Task: estimate the ML-r2SCAN result for GaV2O4(103) in Fd-3m, No. 227.
Answer: surface energy σ 1.67 J/m²

Task: estimate the ML-r2SCAN result for AlTi2TaN4(0001) in P6_3/mmc, No. 194.
Answer: surface energy σ 2.10 J/m²

Task: estimate the ML-r2SCAN result for MgAl2SiP4(010) in Cm, No. 8.
Answer: surface energy σ 0.91 J/m²

Task: estimate the ML-r2SCAN result for TiAl2Ge(170) in Cmcm, No. 63.
Answer: surface energy σ 1.12 J/m²

Task: estimate the ML-r2SCAN result for Ti4SnC2Bi(10-11) in P-6m2, No. 187.
Answer: surface energy σ 1.39 J/m²

Task: estimate the ML-r2SCAN result for Sc2PO(110) in P4/mmm, No. 123.
Answer: surface energy σ 0.83 J/m²

Task: estimate the ML-r2SCAN+rVV10 result for chalcopyrite CdSnSb2(101).
Answer: surface energy σ 0.58 J/m²

Q: What does ML-PBEsol give for Ag3Pd3Te8(01-15) in R-3m, No. 166?
A: The surface energy σ is 0.45 J/m².

Q: What does ML-r2SCAN give for SiMg3Ir(10-1) in P2_1/m, No. 11?
A: The surface energy σ is 0.91 J/m².

Q: What does ML-r2SCAN give for GaMoS2(121) in Pmm2, No. 25?
A: The surface energy σ is 0.42 J/m².

Task: estimate the ML-r2SCAN result for K2CaCr2O8·2H2O(110) in P-1, No. 2.
Answer: surface energy σ 0.29 J/m²

Task: estimate the ML-r2SCAN result for Ti6MgGa(211) in Pm-3, No. 200.
Answer: surface energy σ 1.82 J/m²

Task: estimate the ML-r2SCAN+rVV10 result for Na2LiTaSe4(212) in P-42m, No. 111.
Answer: surface energy σ 0.27 J/m²

Q: What does ML-r2SCAN give for Lu2RuAl(311) in Fm-3m, No. 225?
A: The surface energy σ is 1.47 J/m².

Task: estimate the ML-r2SCAN result for the (10-10) surface of MnSb in P63/mmc.
Answer: surface energy σ 0.79 J/m²

Task: estimate the ML-r2SCAN result for the (100) surface of Re in Pm-3n.
Answer: surface energy σ 3.32 J/m²

Q: What does ML-r2SCAN+U give for perovskite ScVO3(101)?
A: The surface energy σ is 1.64 J/m².

Q: What does ML-r2SCAN+D4 give for RuNF(0001) in P6_3mc, No. 186?
A: The surface energy σ is 0.21 J/m².

Q: What does ML-r2SCAN+rVV10 give for La2CuTe4(001) in P2_1, No. 4?
A: The surface energy σ is 0.61 J/m².

Q: What does ML-r2SCAN give for the (010) surface of Ag32BiO16N15S8 in P1?
A: The surface energy σ is 0.43 J/m².

Task: estimate the ML-r2SCAN result for PaNi5(0001) in P6/mmm, No. 191.
Answer: surface energy σ 2.27 J/m²

Task: estimate the ML-r2SCAN+rVV10 result for Hf4PdCu(10-14) in R-3m, No. 166.
Answer: surface energy σ 2.17 J/m²

Q: What does ML-r2SCAN+U give for FeMoO3(100) in Pna2_1, No. 33?
A: The surface energy σ is 1.33 J/m².

Task: estimate the ML-r2SCAN+rVV10 result for SeClF3(10-11) in P3c1, No. 158.
Answer: surface energy σ 0.16 J/m²

Q: What does ML-r2SCAN give for SmCoSi(001) in P4/nmm, No. 129?
A: The surface energy σ is 0.57 J/m².

Task: estimate the ML-r2SCAN result for VFe(221) in Pm-3m, No. 221.
Answer: surface energy σ 2.69 J/m²

Task: estimate the ML-r2SCAN result for ZrZnB(0001) in P-3m1, No. 164.
Answer: surface energy σ 1.16 J/m²

Task: estimate the ML-r2SCAN result for the (201) surface of LaPd3Sn2 in C2/m.
Answer: surface energy σ 1.07 J/m²

Task: estimate the ML-r2SCAN result for C13H13NO2S(010) in P-1, No. 2.
Answer: surface energy σ 0.04 J/m²

Task: estimate the ML-r2SCAN result for the (001) surface of LaHO in P4/nmm.
Answer: surface energy σ 0.62 J/m²

Q: What does ML-r2SCAN give for Tb6Al3Co4Ni2(101) in C222_1, No. 20?
A: The surface energy σ is 1.39 J/m².

Q: What does ML-r2SCAN give for the (010) surface of CuPd3O6 in Cmmm?
A: The surface energy σ is 1.25 J/m².